Rough figures, taken from calculations and perturbed at random.

The approximate DFT-r2SCAN migration energy in the (0 0 1) plane for tantalum-vacancy-assisted migration of tantalum-site silver in WC-type TaN (P-6m2, no. 187) is 2.91 eV.
Q: What is the approximate DFT-HSE06 3D migration energy barrier E_m for Zn migration by the interstitial mechanism in TiO2 (I41/amd, anatase, charge +2)? A: 0.66 eV.
System: oxygen hopping between interstitial positions in AlAs (net charge 0) (remark: The program warned of excitonic_instability at the lowest form or on the highest hop, so an electronic state may not be the lowest); functional: approximate DFT-r2SCAN; 3D migration energy barrier E_m: about 1.87 eV.
[approximate DFT-HSE06] The 3D migration energy barrier E_m for H migration by the interstitial mechanism in ZrO2 (P42/nmc, tetragonal, charge -1) is 1.1 eV.
System: gallium-vacancy-assisted migration of gallium-site boron in β-Ga2O3 (C2/m, no. 12, triply negative); functional: approximate DFT-r2SCAN; migration barrier E_m in the [0 1 0] direction: about 1.56 eV.
Our approximate DFT-HSE06 estimate of the 3D migration energy barrier E_m for Mo migration by the interstitial mechanism in Si (Fd-3m, diamond-cubic, charge 0) (remark: At the highest saddle the closed shell isn't the lowest electronic state; If the spin changes on the way, to 2 unpaired electrons, the barrier in r2SCAN could be as low as 2.26 eV; If the spin changes on the way, to 2 unpaired electrons, the barrier in HSE06 could be as low as 2.20 eV; If the spin changes on the way, to 4 unpaired electrons, the barrier in r2SCAN in the smaller cell could be as low as 2.32 eV) is about 2.4 eV.
